# Properties predicted by machine learning

Task: estimate the ML-DFT (r2SCAN) result for Ca2Au4Ga3Cu (P-4).
Answer: smallest principal value of unscreened ħω_p 4.34 eV

Q: What does ML-DFT (r2SCAN) give for monoclinic Zn2Pt2W (#12)?
A: The smallest principal value of unscreened ħω_p is 3.56 eV.

Task: estimate the ML-DFT (r2SCAN) result for Ba15NiPt6W2 (I-4).
Answer: smallest principal value of unscreened ħω_p 1.23 eV

Task: estimate the ML-DFT (r2SCAN) result for CaBe3Zn3GeAs (Cmmm).
Answer: smallest principal value of unscreened ħω_p 2.79 eV

Task: estimate the ML-DFT (r2SCAN) result for orthorhombic Cr2Zr9Ge9Sb4 (#25).
Answer: smallest principal value of unscreened ħω_p 1.30 eV

Q: What does ML-DFT (r2SCAN) give for InGaPb5 (P4/mmm)?
A: The smallest principal value of unscreened ħω_p is 6.38 eV.

Q: What does ML-DFT (r2SCAN) give for Co2Ni6Ag3O (Cmmm)?
A: The smallest principal value of unscreened ħω_p is 3.39 eV.

Task: estimate the ML-DFT (r2SCAN) result for orthorhombic Ni2B5As2Rh12 (#71).
Answer: smallest principal value of unscreened ħω_p 2.24 eV

Task: estimate the ML-DFT (r2SCAN) result for tetragonal Fe6OsGe (#123).
Answer: smallest principal value of unscreened ħω_p 3.90 eV

Q: What does ML-DFT (r2SCAN) give for Ti5Mo (Cmmm)?
A: The smallest principal value of unscreened ħω_p is 3.11 eV.

Task: estimate the ML-DFT (r2SCAN) result for TmPt3B2 (Imm2).
Answer: smallest principal value of unscreened ħω_p 2.76 eV

Q: What does ML-DFT (r2SCAN) give for NbWSi (Pnma)?
A: The smallest principal value of unscreened ħω_p is 3.68 eV.